Neural-network predictions for known or invented materials (not calculations).

At the ML-r2SCAN meta-GGA level, the (201) surface of SnSiO4 (Cc) (from the bulk band edges) shows an ionization energy of 8.59 eV.
At the ML-r2SCAN+rVV10 level, the (11$\bar{1}$) face of AgAlP$_{2}$Se$_{6}$ (C2) (from the bulk band edges) shows an ionization energy of 5.62 eV.